Approximate values: calculated results with some random noise added.

Using approximate HSE06, we find that the metastable transition level ε(-/2-) measured from the VBM for oxygen in an interstitial position (O<sub>i</sub>) in 4H-silicon carbide is 1.8 eV.
The approximate r²SCAN+rVV10 with HSE06 band edges number for the p-SBH of ZnSnP<sub>2</sub>(110) with a LaSn<sub>3</sub>(110) overlayer (remark: this method failed a lab check: a barrier's change between two metals on one substrate) is about 0.81 eV.
System: the nitrogen–zinc complex (N<sub>O</sub>–Zn<sub>In</sub>) in cubic indium oxide; functional: approximate PBE0; binding energy of the complex for (N<sub>O</sub>–Zn<sub>In</sub>)<sup>2+</sup> from N<sub>O</sub><sup>3+</sup> + Zn<sub>In</sub><sup>-</sup> (energy released on pairing): 2.63 eV.
Next is As substituting for Ge in plane 5 (site 3, 3 Ge and 1 Si neighbors) at the a-Ti<sub>0.50</sub>(Si,Ge)0.50/Si<sub>0.5</sub>Ge<sub>0.5</sub> interface, sample 9, where approximate r²SCAN (VASP, relaxed) puts the ΔE<sub>seg</sub> (bulk reference) at -0.4 eV.
For the energy change on moving the impurity from bulk germanium to the interface for Cl_i at the Ge/Si<sub>0.25</sub>Ge<sub>0.75</sub>(001) heterointerface (1.59·10¹⁴ at./cm²) (remark: another sort of site lies lower; the alloy is an ordered stand-in), the approximate r2SCAN value is about -0.1 eV.
Approximate HSE06 transition level ε(2+/0) measured down from the CBM for Ga on Al's site next to a vacancy of O in α-Al2O3 (R-3c): about 5.4 eV.
For Bi in place of As or P at the interface of In0.5Ga0.5As on InP(001) (1.43×10¹⁴ per cm²), we find the approximate r2SCAN dopant energy at the interface relative to that in bulk InP to be -0.1 eV.
The predicted n-SBH for the YIr–CdS(10-10) interface (remark: this method failed its lab check), using approximate r²SCAN with HSE06 band edges, is 0.02 eV.
Within approximate r2SCAN, the solute-vacancy binding energy (positive when binding is favorable) for vacancy-mediated molybdenum diffusion on the rhodium sublattice in fcc rhodium comes to about -0.09 eV.
Within the approximate r2SCAN approximation, the energy change on moving the impurity from bulk silicon to the interface for the Ge/Si(110) heterostructure with an interfacial Ge or Si atom replaced by Be (1.59·10¹⁴ at./cm²) takes the value about -1.19 eV.
The transition level ε(2+/+) measured from the VBM obtained with approximate HSE06 for Si on B's site next to Si on B's site in h-BN (P63/mmc) is 2.45 eV.
With approximate r2SCAN, the migration barrier for 3D diffusion for Hf migration by the interstitial mechanism in C (Fd-3m, diamond-cubic, charge +1, unpaired electrons: 1) (remark: In r2SCAN a form with the displaced host atom further from the guest, or the host further rearranged, lies up to 1.2 eV below the lowest compact form) is about 2.66 eV.
The approximate r²SCAN+rVV10 with HSE06 band edges number for the conduction band discontinuity ΔE<sub>c</sub> (positive if higher in BiOBr) of BiOBr on SnSe2 is about 0.4 eV.
The table lists the approximate HSE06 transition level ε(2+/+) measured down from the CBM for F on O's site next to interstitial F in monoclinic ZrO2 (P21/c) (remark: F_O–F_i(+2) can rearrange into a lower defect; F_O–F_i can rearrange into a lower defect) as 5.23 eV.
The approximate r2SCAN data give the dopant energy at the interface relative to that in bulk In<sub>0.5</sub>Al<sub>0.5</sub>As for oxygen sitting on arsenic or phosphorus sites where the In<sub>0.5</sub>Al<sub>0.5</sub>As layer meets the underlying InP(001) (1.43·10¹⁴ at./cm²) as about 0.4 eV.
Next is the copper interstitial at the interface between In<sub>0.25</sub>Ga<sub>0.75</sub>As and the GaAs(001) substrate (1.56·10¹⁴ at./cm²), where approximate r2SCAN puts the energy of an interstitial in bulk GaAs relative to the main interface site at about 0.1 eV.
The entry for B on Ga's site next to interstitial Ga in wurtzite GaN (P63mc) (remark: B_Ga–Ga_i(+3) has rearranged away from the named sites) records the approximate HSE06 metastable transition level ε(3+/2+) measured down from the CBM as about 0.64 eV.
